Estimated by a model fitted to DFT

face-centered cubic Ni(111)/hexagonal ScB2(0001) interface
functional: ML-estimated r²SCAN+rVV10
work of separation: 5.4 J/m²